Estimated by a model fitted to DFT

formula & theory & remark & interfacial work of separation [J m⁻²] \\
\hline
RbErS$_2$(0001) deposited on La$_2$GeI$_2$(0001) & ML-r2SCAN+rVV10 & - & 0.23 \\
LiZnN(100) deposited on Gd$_2$Ti$_2$O$_7$(100) & ML-r2SCAN+rVV10 & - & 1.69 \\
Hf(10$\bar{1}$0) deposited on HfO$_2$(001) [Pbca] & ML-r2SCAN+rVV10 & this method failed a lab check: work of separation & 2.76 \\
MgCu$_2$(110) deposited on CdSnP$_2$(110) & ML-r2SCAN+rVV10 & this method failed a lab check: work of separation & 2.04 \\
TiAl$_3$(112) deposited on Sr$_2$Si(001) & ML-r2SCAN+rVV10 & this method failed a lab check: work of separation & 1.41 \\
YbSi$_2$(11$\bar{2}$1) deposited on ThTe(111) & ML-r2SCAN+rVV10 & - & 2.41 \\
CdTe(111)B deposited on Bi$_2$Te$_3$(0001) & ML-r2SCAN+rVV10 & - & 0.34 \\
I41/amd Sn(110) on Pm-3m HoHg(110) & ML-r2SCAN+rVV10 & - & 1.84 \\
P4/mmm NbRu(110) on P63/mmc Mg(0001) & ML-r2SCAN+rVV10 & - & 2.74 \\
FePt(001) deposited on CoSn$_2$(100) & ML-r2SCAN+rVV10 & - & 3.01 \\
Cu$_2$SnTe$_3$(101) deposited on V$_2$O$_5$(001) & ML-r2SCAN+rVV10 & this method failed a lab check: work of separation & 0.73 \\
NbRu(101) deposited on Ni$_3$C(10$\bar{1}$4) & ML-r2SCAN+rVV10 & - & 4.42 \\
Pnma Ni2Ge(001) on Pca21 ZrO2(100) & ML-r2SCAN+rVV10 & this method failed a lab check: work of separation & 1.52 \\
HfO$_2$(210) (polar orthorhombic hafnia structure)–K(110) interface & ML-r2SCAN+rVV10 & this method failed a lab check: a work of adhesion's change between two substrates & 0.85 \\
Ti$_5$Si$_3$(10$\bar{1}$0) deposited on Nb$_3$Te(110) & ML-r2SCAN+rVV10 & - & 5.36 \\
Mo$_2$B(101) (CuAl2 type)–Pb(001) interface & ML-r2SCAN+rVV10 & this method has passed no lab check, and failed one on pairs that react & 2.19 \\